Estimated by a model fitted to DFT

[ML-predicted r2SCAN+rVV10] Pm-3m ScAl3(100) on Fm-3m NdSb(100): work of separation W_sep = 1.31 J/m2
[ML-predicted r2SCAN+rVV10] P42/mnm iridium oxide (101)/Fd-3m YRh2(111) interface: work of separation W_sep = 4.6 J/m2
[ML-predicted r2SCAN+rVV10] Pm-3m VRh3(100)/Fm-3m beryllium carbide (111) interface (remark: this method failed a lab check: work of separation): work of separation W_sep = 2.99 J/m2
[ML-predicted r2SCAN+rVV10] I-42d MgSiAs2(110) on P4bm Ba2TiSi2O8(100): work of separation W_sep = 1.06 J/m2
[ML-predicted r2SCAN+rVV10] P63mc cadmium sulfide (0001)B/F-43m gallium arsenide (111)B interface: work of separation W_sep = 1.08 J/m2
[ML-predicted r2SCAN+rVV10] Im-3m chromium(100)/I4/mcm Hf2Ge(112) interface: work of separation W_sep = 2.86 J/m2
[ML-predicted r2SCAN+rVV10] C2/c niobium pentoxide (100)/Cmc21 disilicon dinitride oxide (100) interface: work of separation W_sep = 2.98 J/m2
[ML-predicted r2SCAN+rVV10] strontium(111)/CuAl2-structured ditantalum boride (101) interface (remark: this method has passed no lab check, and failed one on pairs that react): work of separation W_sep = 2.11 J/m2